{"formula": "WRh3 on AlGaN2(10-10)", "xc": "ML-r2SCAN meta-GGA", "energy per unit interface area [J m⁻²]": 2.26}
{"formula": "FeGe/GaP (001) interface", "xc": "ML-r2SCAN meta-GGA", "energy per unit interface area [J m⁻²]": 1.49}
{"formula": "MoNi4 on SiGe(110)", "xc": "ML-r2SCAN meta-GGA", "energy per unit interface area [J m⁻²]": -0.22}
{"formula": "Tb/AlN (000-1) interface", "xc": "ML-r2SCAN meta-GGA", "energy per unit interface area [J m⁻²]": 0.28}
{"formula": "Ca3Au/Ga2AsP (001) interface", "xc": "ML-r2SCAN meta-GGA", "energy per unit interface area [J m⁻²]": -1.43}
{"formula": "Zr3Si2/4H-SiC (0001) interface", "xc": "ML-r2SCAN meta-GGA", "energy per unit interface area [J m⁻²]": 1.83}
{"formula": "VIr3/Si (111) interface, with segregated As", "xc": "ML-r2SCAN meta-GGA", "energy per unit interface area [J m⁻²]": -0.08}
{"formula": "ScSi/AlGaN2 (0001) interface", "xc": "ML-r2SCAN meta-GGA", "energy per unit interface area [J m⁻²]": -0.30}
{"formula": "YAg on 4H-SiC(000-1)", "xc": "ML-r2SCAN meta-GGA", "energy per unit interface area [J m⁻²]": 1.26}
{"formula": "PdBi2/ZnS (001) interface", "xc": "ML-r2SCAN meta-GGA", "energy per unit interface area [J m⁻²]": 0.77}
{"formula": "VIr3 on AlSb(001)", "xc": "ML-r2SCAN meta-GGA", "energy per unit interface area [J m⁻²]": 0.54}
{"formula": "AuCu/ZnS (001) interface", "xc": "ML-r2SCAN meta-GGA", "energy per unit interface area [J m⁻²]": 0.99}